Surrogate-model predictions

ML-r2SCAN+rVV10 predicts that P63/mmc WSe2(0001) on P-3m1 Sm2O2S(0001) has an interfacial work of separation of 0.37 J/m^2.

ML-r2SCAN+rVV10 predicts that CoGe (100) grown on SnS2 (0001) (remark: this method failed a lab check: work of separation) has an interfacial work of separation of 0.93 J/m^2.